Estimated by a model fitted to DFT

{"compound": "SiC", "space_group": "P63mc", "system": "interstitial molybdenum diffusion, 4H, charge +3", "method": "ML-estimated r2SCAN", "migration enthalpy [eV]": 2.66}
{"compound": "monoclinic HfO2", "system": "manganese atom at an interstitial site beside a vacant oxygen site", "method": "ML-predicted HSE06", "remark": "shallow levels aren't counted", "position of the +6/+5 level above the VBM [eV]": 0.99}